We used a machine-learned model to estimate what the named method would give for every value below; these are not calculations or measurements. Some random noise has been added.

Within the ML-predicted HSE06 approximation, the binding energy for the 1NN complex of the Al interstitial with the As-on-O substitution in Si2N2O (Cmc21) (remark: all defects neutral) takes the value about 5.05 eV.
For Al(111) on ZrSi(210) (FeB structure) with Ti at a dose of 1.1e15 cm^-2 where the two meet (remark: not checked against measurements), ML-predicted r2SCAN gives the relaxed separation work (lower of the values for leaving the impurity on the film or on the substrate) as 3.32 J/m².
We report the ML-predicted HSE06 neutral complex binding energy for Br at a site normally held by Se and a single Hf interstitial side by side in WSe2 (P63/mmc) as about 0.1 eV.
In the case of the Bi(0001)/Sc-ended aluminium diboride-type ScB2(0001) boundary decorated with H at a dose of 8.1e14 cm^-2 (remark: not checked against measurements), the work of separation after relaxation from ML-predicted r2SCAN is 0.5 J/m2.
ML-predicted r2SCAN predicts the best-site segregation energy for interstitial Zr at the buried interface of amorphous La2O3-covered Si(001) (remark: an idealized interface; a learned potential made the glass) to be -0.5 eV.
For reference, the ML-predicted r2SCAN bulk-to-interface transfer energy (dopant energy at the best interface site minus that in the semiconductor) for Na at an interstitial site at the boundary between SiGe(001) and a film of amorphous Nb0.9Ti0.1O2.45 (remark: an idealized interface; a learned potential made the glass) is -3.9 eV.
Entry for the Te_O substitutional defect paired with one Hf atom in an interstitial position at nearest-neighbour distance in rock-salt MgO: ML-predicted HSE06 binding energy (neutral pair relative to its separate neutral parts, positive if bound) = 1.8 eV.
Applied to Os(0001) on CrB-type VB(111) with F at an areal density of 6.7 nm^-2 where the two meet (remark: not checked against measurements), ML-predicted r2SCAN gives the relaxed work of separation as 0.35 J/m2.
ML-predicted HSE06 association energy (energy released on pairing, with all species neutral) for W at a site normally held by Si with Pd occupying one Si site as its nearest neighbour in SiGe (F-43m): about 0.9 eV.
As for the vacancy-dopant cluster Te3CV in Si, the cluster binding energy (isolated neutral vacancy and dopants minus the neutral cluster) with ML-predicted HSE06 comes out at 9.4 eV.
For a defect pair in rock-salt MgO with an empty O lattice site next to Sb occupying one Mg site, we find the ML-predicted HSE06 pair binding energy (neutral charge states, negative if unbound) to be 2.88 eV.
When interstitial Fe at an interface site in the Cr3Si/Si(110) stack (remark: an idealized interface) is treated with ML-predicted r2SCAN, the bulk-to-interface segregation energy is -2.7 eV.
System: CuAu(101) bonded to FeB-type TiSi(210) with an amount of S equivalent to 2/3 ML in between (remark: this method has passed no lab check, and failed one on pairs that react); functional: ML-predicted r2SCAN+rVV10; interfacial work of separation (both surfaces relaxed, impurity retained by the one that binds it more strongly): 0.8 J/m2.
Entry for one Ag atom in an interstitial position in the first coordination shell of a vacancy left by a missing N atom in GaN (P63mc): ML-predicted HSE06 neutral-pair binding energy = 4.2 eV.
